{"compound": "1:2 ordered perovskite barium zinc tantalate", "method": "ML-r²SCAN", "electron mass (in the ab plane) [m_e]": 0.91}